Properties predicted by machine learning:

Ca₄Ge₃O₁₀ in Pbca, (100) slab, from the bulk band edges
functional: ML-hybrid DFT (HSE06)
ionization energy: 7.46 eV

amorphous 64.5ZrO₂-28HfO₂-7.5Nb₂O₅ (mol%)
functional: ML-r2SCAN with HSE06's shift
remark: a learned potential made the glass; this method failed a lab check
estimated Tauc gap: 4.51 eV

Cr in Ag at 900 K
functional: ML-DFT (r2SCAN)
free energy of segregation to grain boundaries: -0.03 eV

Na (110) on TiC (110) (rock salt type)
functional: ML-r2SCAN+rVV10
remark: this method failed a lab check
work of separation: 1.58 J/m²